Machine-learning estimates, not calculations

1. Li(100)/CaTe(100) interface: ML-estimated r2SCAN+rVV10 (remark: this method failed a lab check: work of separation) work per unit area to separate the interface into two free surfaces 0.5 J m⁻²
2. Co2FeAl(111)/Hf2S(0001) interface: ML-estimated r2SCAN+rVV10 work per unit area to separate the interface into two free surfaces 4.6 J m⁻²
3. Mo2GaC(0001)/Ta6S(10-1) interface: ML-estimated r2SCAN+rVV10 work per unit area to separate the interface into two free surfaces 4.7 J m⁻²
4. Li2S(110)/MgTe2(110) interface: ML-estimated r2SCAN+rVV10 work per unit area to separate the interface into two free surfaces 0.5 J m⁻²
5. P3221 SiO2(01-11) on P63mc BeO(11-20): ML-estimated r2SCAN+rVV10 work per unit area to separate the interface into two free surfaces 1.4 J m⁻²
6. B13C2(0001)/Ti2O(01-11) interface: ML-estimated r2SCAN+rVV10 work per unit area to separate the interface into two free surfaces 3.8 J m⁻²
7. Co2MnGa(110)/LaOF(100) interface: ML-estimated r2SCAN+rVV10 (remark: this method failed a lab check: work of separation) work per unit area to separate the interface into two free surfaces 1.5 J m⁻²
8. RuAl(110) on a NaTaO3(120) substrate: ML-estimated r2SCAN+rVV10 (remark: this method failed a lab check: a work of adhesion's change between two substrates) reversible work per unit area to separate the interface into two free surfaces 1.2 J m⁻²
9. Ba2OTe(001)/Rb2CaH4(001) interface: ML-estimated r2SCAN+rVV10 work per unit area to separate the interface into two free surfaces 0.2 J m⁻²
10. tetragonal MoO2(101)/ZrS2(0001) interface: ML-estimated r2SCAN+rVV10 (remark: this method failed a lab check: work of separation) work per unit area to separate the interface into two free surfaces 0.6 J m⁻²
11. ZrB12(100)/SrTiN2(001) interface: ML-estimated r2SCAN+rVV10 (remark: this method failed a lab check: work of separation) work per unit area to separate the interface into two free surfaces 2.5 J m⁻²
12. Ti2O(0001)/YAlO3(110) interface: ML-estimated r2SCAN+rVV10 (remark: this method failed a lab check: work of separation) work per unit area to separate the interface into two free surfaces 2.8 J m⁻²
13. LaCu2(10-11)/PtGe2(010) interface: ML-estimated r2SCAN+rVV10 work per unit area to separate the interface into two free surfaces 2.2 J m⁻²
14. Pm-3n Nb3Pt(111) on P-3m1 PtTe2(0001): ML-estimated r2SCAN+rVV10 work per unit area to separate the interface into two free surfaces 2.7 J m⁻²
15. Rb2SnCl6(100)/CaO2(001) interface: ML-estimated r2SCAN+rVV10 work per unit area to separate the interface into two free surfaces 0.2 J m⁻²
16. Fe(110)/Ir3Ge7(110) interface: ML-estimated r2SCAN+rVV10 work per unit area to separate the interface into two free surfaces 3.6 J m⁻²